Machine-learning estimates, not calculations

With ML-HSE06 hybrid DFT, we obtain for a nearest-neighbor P_Se–La_W pair in 2H-Se₂W a pair binding energy (La_W⁰ + P_Se⁰ → (La_W–P_Se)⁰, energy released on pairing) of 0.88 eV. With ML-r2SCAN meta-GGA, we obtain for oxygen hopping between interstitial positions in zincblende GaSb (F-43m) (q = -2) a migration barrier of 1.56 eV. Calculations on a nearest-neighbor Clᵢ–Cᵢ pair in 4H-CSi with ML-HSE06 hybrid DFT (remark: shallow levels aren't counted) yield a charge-state transition level (0/-1) referenced to the VBM of 2.36 eV. Calculations on a nearest-neighbor Si_Ga–Mo_Ga pair in wurtzite GaN with ML-predicted HSE06 hybrid DFT (remark: shallow levels aren't counted) yield a charge-state transition level (+4/+3) referenced to the VBM of 0.29 eV.